Surrogate-model predictions

α-quartz SiO2 (space group P3221), Ag_Si-B_Si complex
functional: surrogate HSE06
remark: shallow levels aren't counted
energy of the +1/0 transition below the conduction band bottom: 7.31 eV

α-Al2O3 (space group R-3c), nearest-neighbor pair of W on the Al site and Ga substituting for O
functional: ML-HSE06
remark: shallow levels aren't counted
charge transition level (+4/+3) below the conduction band minimum: 6.23 eV

zinc-blende GaSb, nearest-neighbour pair of P on the Sb sublattice and a single Sb vacancy
functional: estimated HSE06
remark: shallow levels aren't counted
+1/-1 thermodynamic level below the CBM: 0.39 eV

β-Ga2O3 (space group C2/m), F_i defect in the first coordination shell of the Li_i defect
functional: ML-predicted HSE06
remark: shallow levels aren't counted
transition level below conduction band (+1/0): 3.33 eV

HfO2 (space group Pca21), O in place of one Hf atom paired with a Se_O substitution
functional: ML-predicted HSE06
remark: shallow levels aren't counted
charge transition level (+2/0) below the conduction band minimum: 4.11 eV

A-type La2O3, Hf on La's site next to Se on O's site
functional: estimated HSE06
remark: shallow levels aren't counted
CBM-referenced depth of ε(+5/+3): 4.36 eV

silicon, Ni occupying one Si site with a single Cu interstitial as its nearest neighbour
functional: ML-estimated HSE06
remark: shallow levels aren't counted
ε(+1/0) measured down from the conduction band edge: 0.73 eV

wurtzite ZnO (space group P63mc), first-neighbour pair formed by interstitial Fe and an extra H atom between lattice sites
functional: surrogate HSE06
remark: shallow levels aren't counted
transition level below conduction band (+2/+1): 0.65 eV

4H-SiC, single F atom replacing C immediately neighbouring O on the C sublattice
functional: estimated HSE06
remark: shallow levels aren't counted
0/-1 level below the conduction band minimum: 0.27 eV

ZB GaAs, K substituting for Ga next to a Li atom at an interstitial site
functional: ML-HSE06
remark: shallow levels aren't counted
ε(+1/0) measured down from the conduction band edge: 1.14 eV

Hf0.5Zr0.5O2 in hafnia's polar orthorhombic form, with Hf and Zr in alternate (001) planes, single Re atom replacing Hf and the Al-on-Zr substitution side by side
functional: surrogate HSE06
remark: shallow levels aren't counted
+1/0 level below the conduction band minimum: 2.65 eV